Surrogate-model predictions

We ran ML-estimated HSE06 on Hf on Cu's site next to Li on Cu's site in Cu2O [Pn-3m] (remark: shallow levels aren't counted) and found that its acceptor level (0/-) above Ev is 1.99 eV. When a defect pair of interstitial O and Sc at the Hf position in ordered Hf0.5Zr0.5O2 [Pc] (chemically ordered alloy) is calculated with surrogate HSE06 (remark: shallow levels aren't counted), the double donor level (2+/+) above Ev is 0.62 eV.